Q: What does ML-r2SCAN and HSE06 give for orthorhombic NiBaTeSO₆ in Pna2₁?
A: The static dielectric constant ε_0 is 10.

Task: estimate the ML-r²SCAN result for the (0001) face of trigonal hafnium tungstate (HfW₂O₈) in P3̄m1.
Answer: ionization potential 9.5 eV

Task: estimate the ML-optB86b-vdW result for a (111)-oriented cubic InCuNiHf surface in F4̄3m.
Answer: E_vac − E_F 4.6 eV

Q: What does an ML model of a learned potential give for a-Te₀.₆₄Sb₀.₂Se₀.₁₃As₀.₀₃?
A: The mass density (ρ) is 5.8 g/cm3.

Task: estimate the ML-r2SCAN with HSE06 band edges result for N_O in monoclinic magnesium metaphosphate (MgP₂O₆) in C2/c (remark: further charges may be stable).
Answer: acceptor level (0/-1) above E_v 2.6 eV

Q: What does an ML model of a dielectric-dependent hybrid + spin-orbit coupling give for an Y₀.₅La₀.₅InO₃/NaSbO₃ heterostructure (substrate: KNbO₃(001)) (remark: this method failed a lab check)?
A: The valence band lineup (first layer measured from the second layer) is 0.7 eV.

Q: What does ML-DD-RSH-CAM give for Li_Ta in triclinic Ta₃Bi₇O₁₈ in P1 (remark: further charges may be stable)?
A: The acceptor level (0/-1) above E_v is 1.1 eV.

Task: estimate the ML-r2SCAN with HSE06 band edges result for V_Ba in monoclinic barium azide (Ba(N₃)₂) in P2₁/m (remark: further charges may be stable).
Answer: acceptor level (0/-1) above E_v 1.1 eV

Task: estimate the ML-r²SCAN result for monoclinic AlBiGeO₅ in C2/c.
Answer: E_f -2.1 eV/atom

Q: What does an ML model of the study of adsorption in HSE06 (starting from r2SCAN+rVV10's structures) give for a (100)-oriented monoclinic Lu₄C₃ surface in C2/m?
A: The hybrid-DFT (HSE06) adsorption energy for *H is -1.1 eV.

Q: What does ML-r²SCAN give for a (112̄0)-oriented trigonal WZrHfC₃ surface in P3m1?
A: The E_vac − E_F is 3.8 eV.

Task: estimate the ML-r2SCAN+rVV10 result for a monoclinic Ni₃Sn₄(001)/orthorhombic As₂O₅(100) stack, coincidence cell 2 (remark: this method failed a lab check).
Answer: work of separation 1.8 J/m2

Task: estimate the ML-r2SCAN+rVV10 with HSE06 band edges result for P63/mmc Pt2B(0001) on Fm-3m ZnS(100), fit 2 (remark: this method failed a lab check).
Answer: electron barrier height 0.4 eV

Q: What does ML-r2SCAN with HSE06 band edges give for ZrMo2 on Si(001) (remark: this method failed a lab check)?
A: The electron barrier height is 0.3 eV.

Task: estimate the ML-r2SCAN with HSE06's shift result for a-Ti₀.₈₆Al₀.₁₄Ox (remark: a learned potential made the glass; this method failed a lab check).
Answer: estimated Tauc gap 4.0 eV

Q: What does ML-r²SCAN give for a dilute Sn impurity in bcc niobium?
A: The enthalpy of solution from the pure element is -0.8 eV.

Task: estimate the ML-r2SCAN+rVV10 result for a monoclinic MgV₂O₆(001)/cubic Ge(111) stack, coincidence cell 2 (remark: this method failed a lab check).
Answer: work of separation 0.7 J/m2

Task: estimate the ML-r2SCAN and HSE06 result for hexagonal Gd₃SO₉B in P6₃.
Answer: static dielectric constant ε_0 12

Task: estimate the ML-r²SCAN result for amorphous aluminum silicon yttrium titanium oxynitride (Al₀.₆₄Si₀.₂₄Y₀.₀₉Ti₀.₀₃O₀.₈₁₈N₀.₅₄₅) (remark: a learned potential made the glass).
Answer: formation energy per atom -2.3 eV/atom

Q: What does ML-r²SCAN give for V_O⁰ in rhombohedral Gd₂S₃O₁₂ in R3̄c (O-rich)?
A: The formation energy is 3.3 eV.

Q: What does ML-r2SCAN+rVV10 give for a-Zn₀.₅₈Sn₀.₃₅Mg₀.₀₇Ox (remark: a learned potential made the glass)?
A: The mass density (ρ) is 6.0 g/cm3.

Q: What does ML-r²SCAN give for CdTi on HfO₂ (remark: a learned potential made the glass; this method failed a lab check)?
A: The effective workfunction Φ_eff is 3.6 eV.

Task: estimate the ML-r²SCAN result for monoclinic Rh₂Nb₅Ta₄ in C2/m.
Answer: shear modulus 75 GPa

Q: What does ML-r2SCAN+rVV10 give for a (110)-oriented cubic GaIrMnTi surface in F4̄3m?
A: The surface energy γ is 2.1 J/m2.

Task: estimate the ML-r²SCAN result for rhombohedral Sn₄NiSc₃Sb₄ in R3̄m.
Answer: estimated band gap E_g 0.0 eV

Task: estimate the ML-PBEsol + spin-orbit coupling result for monoclinic V₆Se₂S in C2/m.
Answer: intrinsic resistivity at 300 K 115 uOhm cm

Task: estimate the ML-r2SCAN+rVV10 result for amorphous silicon boron oxynitride (Si₀.₇₄B₀.₂₆O₀.₉₃₅N₀.₆₂₃) (remark: a learned potential made the glass).
Answer: formation energy per atom -2.0 eV/atom

Task: estimate the ML-r2SCAN+rVV10 result for triclinic C₁₂H₁₂BN₈Tl in P1̄.
Answer: direction-averaged phonon thermal conductivity of the isotopically pure crystal at 300 K from the Boltzmann transport equation with r2SCAN 0.8 W/m·K

Task: estimate the ML-HSE06 result for orthorhombic Mn₄La₃Te₆CO₆ in Pmm2.
Answer: estimated band gap E_g 0.3 eV

Q: What does ML-r²SCAN give for V11Co in P312?
A: The plasma frequency ω_p is 4.0 eV.

Task: estimate the ML-r²SCAN result for a-Si₀.₄₅Y₀.₂₉Al₀.₂₆Ox (remark: a learned potential made the glass).
Answer: estimated bandgap with tail states 4.6 eV

Q: What does ML-r²SCAN give for a (100)-oriented orthorhombic BaSrSi surface in Pnma (from the bulk band edges)?
A: The ionization potential is 2.0 eV.